Estimated by a model fitted to DFT

Bi(0001) on C(111) (diamond structure); ML-predicted r²SCAN+rVV10 (remark: this method failed its lab check); work of separation: 0.39 J/m²
PdHg(110) grown on SrTl(110); ML-predicted r²SCAN+rVV10; work of separation: 1.68 J/m²
Ti3O(0001) grown on Ni2In3(10-10); ML-predicted r²SCAN+rVV10; work of separation: 3.86 J/m²
In(110) grown on AlAs(110); ML-predicted r²SCAN+rVV10 (remark: this method failed a lab check: work of separation); work of separation: 0.92 J/m²